Estimated by a model fitted to DFT

We ran ML-predicted HSE06 hybrid DFT on the complex formed by substitutional phosphorus and substitutional strontium in cubic diamond (C) and found that its pair binding energy (neutral defects, energy released on pairing) is 3.97 eV.
We ran ML-HSE06 hybrid DFT on the complex formed by an arsenic substitutional on oxygen and a beryllium substitutional on zirconium in ZrSiO4 [I41/amd, tetragonal] and found that its pair binding energy (EF at the VBM, energy released on pairing) is 4.18 eV.
When Al on O's site next to Li on Al's site in alpha-Al2O3 [R-3c] is calculated with ML-estimated HSE06 hybrid DFT, the pair binding energy (EF at the VBM, energy released on pairing) is 4.18 eV.
When the complex formed by a silver substitutional on carbon and interstitial sodium in 4H-SiC is calculated with ML-predicted HSE06 hybrid DFT, the pair binding energy (Ag(C)[3-] + Na(i)[+] -> (Ag(C)-Na(i))[2-], energy released on pairing) is 2 eV.
When Ga on Zn's site next to interstitial Ni in wurtzite ZnO [P63mc] is calculated with estimated HSE06 hybrid DFT, the pair binding energy (neutral defects, energy released on pairing) is -0.01 eV.
When the complex formed by an iron substitutional on aluminum and a nitrogen-site vacancy in wurtzite AlN [P63mc, hexagonal] is calculated with surrogate HSE06 hybrid DFT, the pair binding energy (neutral defects, energy released on pairing) is 2.61 eV.
When the complex formed by a boron substitutional on indium and a selenium substitutional on phosphorus in zinc-blende InP [F-43m, cubic] is calculated with estimated HSE06 hybrid DFT, the pair binding energy (neutral defects, energy released on pairing) is 0 eV.
We ran ML-estimated HSE06 hybrid DFT on Ga on Hf's site next to interstitial Fe in HfZrO4 [Pc] (an ordered alloy) and found that its pair binding energy (Ga(Hf)[-] + Fe(i)[+] -> (Ga(Hf)-Fe(i))[0], energy released on pairing) is 0.74 eV.
When the complex formed by a scandium substitutional on tin and a silicon substitutional on tin in rutile SnO2 [P42/mnm, tetragonal] is calculated with estimated HSE06 hybrid DFT, the pair binding energy (EF at the VBM, energy released on pairing) is 0.6 eV.
When Y on Ga's site next to interstitial Be in wurtzite GaN [P63mc] is calculated with surrogate HSE06 hybrid DFT, the pair binding energy (Y(Ga)[0] + Be(i)[2+] -> (Y(Ga)-Be(i))[2+], energy released on pairing) is 0.37 eV.
We ran ML-HSE06 hybrid DFT on the complex formed by a boron substitutional on molybdenum and a titanium substitutional on molybdenum in molybdenite (MoS2) [P63/mmc, hexagonal] and found that its pair binding energy (B(Mo)[-] + Ti(Mo)[-] -> (B(Mo)-Ti(Mo))[2-], energy released on pairing) is 0.12 eV.
When the complex formed by a phosphorus substitutional on oxygen and a zirconium substitutional on hafnium in m-HfO2 is calculated with estimated HSE06 hybrid DFT, the pair binding energy (neutral defects, energy released on pairing) is 0.06 eV.